Approximate values from a learned model for materials that may not exist (not first-principles results).

With ML-DFT-r2SCAN, we obtain for Ta₃RhC (Cmcm) a θD of 357 K. Calculations on Sr₇La₂₁Mg₇Ga₃Ir₇ (P6₃/mmc) with ML-DFT-r2SCAN yield a θD of 180 K. Calculations on La₆Ir₂Te₃O (C2/m) with ML-r2SCAN+rVV10 yield a θD of 212 K. With ML-DFT-r2SCAN, we obtain for Ca₂Ir₄FeP₃ (Amm2) a θD of 357 K. Calculations on BaAg₄Ge₂ (R-3m) with ML-DFT-r2SCAN yield a θD of 185 K. With ML-DFT-r2SCAN, we obtain for cubic spinel CuIn₅S₈ a θD of 289 K. Calculations on Ba₃Ni₂Si₄ (C2/m) with ML-DFT-r2SCAN yield a θD of 290 K. Calculations on Sr3Al2TaO9 (P-3m1) with ML-DFT-r2SCAN yield a θD of 619 K. Calculations on Tl2Li4Te3 (Pmmn) with ML-DFT-r2SCAN yield a θD of 163 K. With ML-r2SCAN+rVV10, we obtain for CsNa₃MnFe₂As₄ (I4mm) a θD of 240 K. With ML-DFT-r2SCAN, we obtain for ScFe₁₆Ge₂Rh₈ (P-1) a θD of 382 K. With ML-r2SCAN+rVV10, we obtain for ZnIn₂Te₂Se₂ (P1) a θD of 195 K. With ML-DFT-r2SCAN, we obtain for ZrIr₂Pd (Fm-3m) a θD of 360 K. Calculations on Ba₄Nb₂TcO₁₂ (R3m) with ML-DFT-r2SCAN yield a θD of 397 K. Calculations on Ba₄PtCu₂ (C2/m) with ML-DFT-r2SCAN yield a θD of 127 K. Calculations on Zr₃Au₄Sb₄ (Pm) with ML-DFT-r2SCAN yield a θD of 208 K.